1. Pb2ZrTiO6 (space group I4mm), Bi on Pb's site: an ML model of the study of a defect (r2SCAN, against HSE06's band edges) (remark: further charges may be stable) defect's formation energy in mid-gap, under the growth that favours it -0.12 eV
2. HfC on a 6H-SiC(000-1) substrate: ML-r2SCAN with HSE06 band edges (remark: this method failed a lab check) electron barrier 0.13 eV
3. Ta(110)/Hf-terminated aluminium diboride-structured HfB2(0001): ML-r2SCAN+rVV10 (remark: this method failed a lab check) work of separation 4.86 J/m²
4. amorphous P9Se69S22 (at.%): ML-r2SCAN+rVV10 (remark: a learned potential made the glass) density 3.55 g/cm³
5. amorphous Si31Te30Se39 (at.%): ML-r2SCAN+rVV10 (remark: a learned potential made the glass) density 3.79 g/cm³
6. KRb3H4Pd3 (space group I4mm): ML-r2SCAN static dielectric constant 10.0
7. Y8ScAl7O24 (101) (space group P-1): ML-r2SCAN ionization energy 6.35 eV
8. Ir(001)/rutile-structured OsO2(110): ML-r2SCAN+rVV10 (remark: this method failed a lab check) work of separation 2.71 J/m²